crystal	space group	method	elastic shear modulus [GPa]
monoclinic Bi2MgCoO6	Cm, #8	ML-r2SCAN+U	45.3
monoclinic TiH5C2PO3	Cc, #9	ML-r2SCAN+rVV10	11.4